{"compound": "lanthanum samarium selenide (La3SmSe6)", "space_group": "#148", "system": "La–Sm exchange defect, charge: 0", "method": "ML-r²SCAN", "energy required to interchange two atoms on nearby lattice sites [eV]": 0.04}
{"compound": "hexagonal InN(11-20) on cubic RbGeI3(100)", "method": "ML-r²SCAN+rVV10 with HSE06 band edges", "valence band discontinuity ΔEv (positive if higher in InN) [eV]": -1.72}
{"compound": "AgBi2Se3Cl", "space_group": "#11", "system": "Bi antisite on the Ag site, optimal growth conditions for forming the defect", "method": "ML-r²SCAN+rVV10 with HSE06 band edges", "remark": "further charges may be stable", "formation energy with the Fermi level at midgap [eV]": 0.05}
{"compound": "cubic Li2S(111) on cubic BAs(110), coincidence cell 3", "method": "ML-r²SCAN+rVV10 with HSE06 band edges", "valence band discontinuity ΔEv (positive if higher in Li2S) [eV]": -0.19}
{"compound": "cubic Pt(111)/orthorhombic CdP2(100)", "method": "ML-r²SCAN+rVV10 with HSE06 band edges", "remark": "this method failed a lab check", "Ec − EF at the interface [eV]": 1.07}
{"compound": "scandium indium germanide (Sc4InGe3)", "space_group": "#25", "method": "ML-r²SCAN", "shear modulus G [GPa]": 52}
{"compound": "crystalline Nb3TiC4 on an amorphous HfO2 substrate, with 7 O/nm² at the interface", "method": "ML-r²SCAN", "remark": "a learned potential made the glass; this method failed a lab check", "WF_eff [eV]": 4.11}
{"compound": "Cd (cadmium)", "space_group": "#194", "system": "isolated Al impurity", "method": "ML-r²SCAN", "ΔH_sol (elemental solute reference) [eV]": 0.46}
{"compound": "melt-quenched amorphous Si0.66Sr0.25Al0.09O1.58N0.08", "method": "ML-HSE", "remark": "a learned potential made the glass", "predicted band gap including tail states [eV]": 4.91}
{"compound": "lithium strontium nickel oxide (Li2SrNiO4)", "space_group": "#44", "method": "ML-r²SCAN+U", "predicted bandgap energy [eV]": 0.53}
{"compound": "Mg7Mn8GeSe8S8", "space_group": "#8", "method": "ML-HSEsol", "predicted bandgap energy [eV]": 2.21}
{"compound": "β-Al0.25In0.5Ga1.25O3/β-Al0.75Ga1.25O3 on β-Ga2O3(001)", "method": "an ML model of a dielectric-dependent hybrid + SOC", "remark": "this method failed a lab check", "valence band discontinuity ΔEv (positive if higher in β-Al0.25In0.5Ga1.25O3) [eV]": 0.24}
{"compound": "Mg3BiAsSe3", "space_group": "#25", "system": "temperature: 300", "method": "ML-r²SCAN", "lattice contribution to the thermal conductivity at room temperature (directional average, single isotope per element, r2SCAN + BTE) [W/m-K]": 5.5}
{"compound": "Sc3Ti9TeN10", "space_group": "#10", "method": "ML-r²SCAN, quasi-harmonic to first order", "mean linear thermal expansion coefficient at room temperature from r2SCAN [×10⁻⁶ K⁻¹]": 8.1}
{"compound": "melt-quenched amorphous Se64Ge19As17", "method": "an ML model of a learned potential", "mass density [g cm⁻³]": 4.02}
{"compound": "Ti2VZr", "space_group": "P-6m2", "system": "(0001) surface", "method": "ML-r²SCAN", "specific surface energy [J m⁻²]": 1.97}
{"compound": "Ba2Hf6Ga3Pd8 intermetallic", "space_group": "#65", "method": "ML-r²SCAN", "Drude plasma frequency [eV]": 2.64}
{"compound": "amorphous HfO1.22N0.52/SiGe heterojunction", "method": "ML-r²SCAN with hybrid band edges", "remark": "a learned potential made the glass; this method failed a lab check", "conduction band offset (CBO, Hf1O1.22N0.52 relative to SiGe) [eV]": 1.41}
{"compound": "aluminum indium sulfide (AlInS3)", "space_group": "#62", "method": "ML-r²SCAN", "high-frequency relative permittivity": 5.66}
{"compound": "amorphous SiO2/HfO2 with a mixed-oxide dipole layer (75% Sr, 25% Sm)", "method": "ML-r²SCAN", "remark": "a learned potential made the glass; this method failed a lab check; the HfO2 is largely crystalline", "threshold voltage shift [V]": -1.026}
{"compound": "(001) Ac3Pa2N5S2 surface", "space_group": "#139", "method": "ML-r²SCAN", "valence band maximum below the vacuum level [eV]": 4.68}
{"compound": "Ca3La2Ni6 intermetallic", "space_group": "#166", "system": "(10-14) slab", "method": "ML-r²SCAN+rVV10", "workfunction [eV]": 2.77}
{"compound": "iridium beryllium silicide (Ir7Be4Si3)", "space_group": "#225", "method": "ML-r²SCAN", "shear modulus G [GPa]": 140}
{"compound": "dysprosium cobalt boride (DyCoB)", "space_group": "#131", "system": "(001) slab", "method": "ML-r²SCAN", "specific surface energy [J m⁻²]": 1.39}
{"compound": "Ni3Co on an amorphous ZrO2 substrate", "method": "ML-r²SCAN", "remark": "a learned potential made the glass", "ideal work of separation with unrelaxed surfaces [J m⁻²]": 1.95}
{"compound": "CaCuIrBr6", "space_group": "P-31c", "method": "ML-r²SCAN+U", "remark": "without LO-TO splitting", "top zone-centre optical mode [cm-1]": 238}
{"compound": "barium cerium zirconium phosphide (Ba3Ce2ZrP6)", "space_group": "#12", "method": "ML-r²SCAN+rVV10", "effective mass (holes) [m_0]": 0.82}
{"compound": "KNa4GeAs3", "space_group": "#62", "method": "ML-r²SCAN+rVV10", "predicted bandgap energy [eV]": 0.86}
{"compound": "sodium indium telluride (NaIn5Te8)", "space_group": "#5", "system": "(11-2) slab", "method": "ML-r²SCAN+rVV10", "specific surface energy [J m⁻²]": 0.43}
{"compound": "In14Si18Bi3As6", "space_group": "#162", "method": "ML-r²SCAN", "Drude plasma frequency [eV]": 2.15}
{"compound": "bilayer NbRuTe4", "method": "ML-r²SCAN+rVV10", "remark": "this method failed a lab check", "ideal work of separation [J m⁻²]": 0.372}
{"compound": "ZnIn2Te2S2", "space_group": "C2", "system": "(001) surface", "method": "ML-r²SCAN+rVV10", "valence band maximum below the vacuum level [eV]": 5.69}